ScOCl in Pmmn, substitutional tin on the scandium site (Sn_Sc), at the allowed chemical potentials that minimize its formation energy by ML-r2SCAN+rVV10 with HSE06 band edges (remark: further charges may be stable) -> energy of defect formation with the Fermi level at the gap centre 0.59 eV